At the ML-r2SCAN level, Y18MnCu3P6N3 (P-1, no. 2) shows a reflectance trough wavelength of 496 nm.
According to ML-r2SCAN, Fe2RuPt (I-4m2, no. 119) has a reflectance trough wavelength of 605 nm.
At the ML-r2SCAN level, Ni3Pt2 (R-3m) shows a reflectance trough wavelength of 503 nm.
At the ML-r2SCAN level, SrCaMgTiAl8Pd4 (Amm2, no. 38) shows a reflectance trough wavelength of 500 nm.